# Predictions of a model fitted to DFT for possibly hypothetical materials

| Crystal | Symmetry | Theory | Result |
|---|---|---|---|
| Bi15 Co2 Hg3 Mn4 Te32 | P-3m1, No. 164 | ML-r2SCAN+rVV10 | Drude plasma frequency 0.67 eV |
| Al1 Ga7 In14 Pd14 Pt2 Sr2 | C2/m, No. 12 | ML-DFT-r2SCAN | Drude plasma frequency 4.32 eV |
| Mo2 Ta1 Y1 | R-3m, No. 166 | ML-DFT-r2SCAN | Drude plasma frequency calculated with r2SCAN 4.47 eV |
| Al4 Ba6 Zn13 | Im-3m, No. 229 | ML-DFT-r2SCAN | Drude plasma frequency 2.54 eV |